Values estimated by a neural network for known or invented materials (not calculations).

Task: estimate the ML-rev-vdW-DF2 result for SrAgCuSiTe$_4$ (space group I-4).
Answer: E$_f$ -0.42 eV/atom

Task: estimate the ML-r²SCAN result for NiMn$_2$Se$_4$ (space group Fd-3m).
Answer: E$_f$ -0.65 eV/atom

Task: estimate the ML-r²SCAN result for SrNi2Ga5 (space group Immm).
Answer: E$_f$ -0.45 eV/atom

Q: What does ML-r²SCAN give for Fe$_2$Ni$_2$P$_2$RuPt$_3$ (space group Pmc2$_1$)?
A: The E$_f$ is -0.37 eV/atom.

Task: estimate the ML-r²SCAN result for Ca$_3$PdGa$_3$ (space group C2/m).
Answer: E$_f$ -0.62 eV/atom

Task: estimate the ML-r²SCAN+rVV10 result for Rb$_2$Ca$_2$BiAs (space group P4mm).
Answer: E$_f$ -0.95 eV/atom

Task: estimate the ML-r²SCAN result for Y2HfScBiS8 (space group P-1).
Answer: E$_f$ -1.82 eV/atom

Q: What does ML-HSE06 give for Ag16PtZr16O47 (space group P1)?
A: The E$_f$ is -2.10 eV/atom.